| crystal | functional | remark | ΔE_f [eV/atom] |
|---|---|---|---|
| a-SiBN:H (38 at.% Si, 8 at.% B, 17 at.% N and 37 at.% H, 2.102 g/cm3) | ML-r²SCAN+rVV10 | a learned potential made the glass | -0.2 |
| amorphous Te74Sb19Al7 oxide | ML-r²SCAN+rVV10 | a learned potential made the glass | -1.3 |
| amorphous Ni59La27Ba14 oxide | ML-r²SCAN+rVV10 | a learned potential made the glass | -2.4 |
| a-Hf–La–Al–O–N (21.3 at.% Hf, 10.8 at.% La, 5.2 at.% Al, 54.5 at.% O and 8.1 at.% N) | ML-r²SCAN+rVV10 | a learned potential made the glass | -3.4 |
| a-SbTeSeS (atomic ratio Sb:Te:Se:S = 28:15:35:22) | ML-r²SCAN+rVV10 | a learned potential made the glass | -0.1 |
| amorphous Zr56Al38Si6 | ML-r²SCAN | a learned potential made the glass | -0.3 |
| a-La–Hf–Zr–Si–O (13.5 at.% La, 11 at.% Hf, 5.3 at.% Zr, 5.7 at.% Si and 64.4 at.% O) | ML-r²SCAN+rVV10 | a learned potential made the glass | -3.6 |
| amorphous La33Al31Ti20Zr16 oxide | ML-r²SCAN+rVV10 | a learned potential made the glass | -3.5 |